Ba3Al2WO9 in Immm, orthorhombic was studied in ML-DFT-r2SCAN, where its predicted least direct gap slope with log volume equals 1.09 eV.
HfAsSe in Immm was studied in ML-DFT-r2SCAN, where its lowest plasma frequency equals 0.94 eV.
Within ML-DFT-r2SCAN, CdCa2Ho6O12 in P-6, hexagonal is found to have a bulk over shear modulus of 2.26.
La11In3Ni4Sn13 in P1 was studied in ML-DFT-r2SCAN, where its cohesive energy with spin-orbit coupling equals 4.19 eV/atom.
Within ML-DFT-r2SCAN, ZnBeGeO4 in R3c, rhombohedral is found to have a cohesive energy of 5.00 eV/atom.
Within ML-DFT-r2SCAN, Ir2InCu2 in P4/mmm, tetragonal is found to have a size of the spin polarisation at Fermi level of 2.8 %.
MnZr2O6 in P42/mnm, tetragonal was studied in ML-r²SCAN+U, where its magnetisation equals 0.002 T.
Nb7MoPd29PtAu7 in Cm, monoclinic was studied in ML-DFT-r2SCAN, where its interband ε2 (2 eV) equals 34.0.